Properties predicted by machine learning for possibly hypothetical materials

Crystal & Space group & Functional & Compression modulus [GPa] \\
\hline
trigonal Li$_{4}$Lu$_{2}$YB$_{9}$Be$_{38}$ & P3m1 & ML-DFT-r2SCAN & 127 \\
orthorhombic AlCuInSn & Pmmm & ML-DFT-r2SCAN & 69 \\
cubic SrRh & Pm-3m & ML-DFT-r2SCAN & 60 \\
tetragonal BaAl$_{2}$C$_{2}$ & P4$_{2}$/m & ML-DFT-r2SCAN & 105 \\
YNiSn3 & Pbcm & ML-DFT-r2SCAN & 80 \\
cubic Li$_{4}$BaZn$_{12}$Al$_{12}$ & I-43m & ML-DFT-r2SCAN & 69 \\
Cr2MgTc3(PO4)6 & P1 & ML-r²SCAN+U & 135 \\
tetragonal U$_{2}$Ir$_{2}$In & P4/mbm & ML-DFT-r2SCAN & 133 \\